However they are worded, all statements below give machine-learned estimates of the named method's results, not calculations or measurements. Some random noise has been added.

For the pair binding energy of the Au_i defect and Fe substituting for Si on neighbouring sites in SiGe, ordered as zinc blende (the real alloy is random) (remark: all defects neutral), surrogate HSE06 yields about 1.95 eV.
The surrogate HSE06 result for the pairing energy (isolated neutral defects minus neutral pair, positive if bound) of O at an interstitial site in the first coordination shell of one Ga atom in place of a host Si atom in SiGe is about 0.52 eV.
In the surrogate HSE06 description of the 1NN complex of As at a site normally held by Si with an extra Sc atom between lattice sites in Si (Fd-3m), the neutral-pair binding energy (positive when the pair is more stable than its separate neutral parts) is 0.56 eV.
For substitutional Be in the first coordination shell of Fe substituting for Ge in Ge, the association energy (energy released on pairing, with all species neutral) at the surrogate HSE06 level of theory is 0.11 eV.
Within surrogate HSE06, the defect-defect binding energy for Si with H at an interstitial site sitting right next to interstitial Cr (remark: all defects neutral) comes to 1.6 eV.
Property: neutral binding energy (referenced to the two isolated neutral defects, positive if pairing is favoured); system: a pair of adjacent defects in Ge (Fd-3m) comprising one Ta atom in place of a host Ge atom and an extra W atom between lattice sites; surrogate HSE06 value: 1.9 eV.
As for substitutional Zr and Ca on a host lattice site side by side in Si (Fd-3m), the defect-pair binding energy (all species neutral, positive for attraction) with surrogate HSE06 comes out at 2.4 eV.
This section concerns a single Cr interstitial bound to the Be4V complex in Ge, whose trap binding energy (last interstitial only, all species neutral, positive if trapped) in surrogate HSE06 is about 1.14 eV.
